ZnCO₃(101̄4)/LiCoO₂(0001) heterojunction
functional: ML-r²SCAN+rVV10 with HSE06 band edges
valence band offset (ZnCO₃ relative to LiCoO₂): -3.18 eV

YPd₃Sb₂ in C2/m, no. 12, (100) face
functional: ML-r²SCAN
electron work function: 4.20 eV

KCrSn₂F₈ in P1̄, no. 2
functional: ML-r²SCAN
average electron effective mass: 2.55 m0

Sc₂YN in P6₃/mmc, no. 194
functional: ML-r²SCAN+rVV10, quasi-harmonic to first order
r²SCAN orientation-averaged coefficient of linear thermal expansion at 300 K: 8.2 ppm/°C

TaNiB2 in Amm2, (031) surface
functional: ML-r²SCAN
energy of sulfur adsorption with the regularized-restored SCAN (r²SCAN) functional: -2.51 eV

In₀.₄₃₇₅Ga₀.₅₆₂₅As₀.₁₈₇₅P₀.₈₁₂₅/In₀.₆₂₅Al₀.₂₅Ga₀.₁₂₅P heterostructure, coherently strained to (001)-oriented In₀.₁₂₅Ga₀.₈₇₅As
functional: ML-HSE06 + spin-orbit coupling
remark: this method failed a lab check
conduction band offset (In₀.₆₂₅Al₀.₂₅Ga₀.₁₂₅P relative to In₀.₄₃₇₅Ga₀.₅₆₂₅As₀.₁₈₇₅P₀.₈₁₂₅): 0.18 eV

Co₂MoAl in P4/mmm, no. 123, (113) face
functional: ML-r²SCAN
electron work function: 4.45 eV

amorphous Lu35Nb34Hf31 oxide
functional: ML-r²SCAN
remark: a learned potential made the glass
dielectric constant κ (static): 18.6